| crystal | symmetry | method | cohesive energy E_c [eV atom⁻¹] |
|---|---|---|---|
| Er3IrPd3Sn2 | P-62m | ML-r2SCAN | 5.24 |
| MgTiNiRh | F-43m | ML-r2SCAN | 4.62 |